Surrogate-model predictions

ML-predicted HSE06 predicts that a complex of a Na interstitial and Ti substituting for Hf in m-HfO2 (remark: shallow levels aren't counted) has a trap level Et − Ev (2+/+) of 0.23 eV.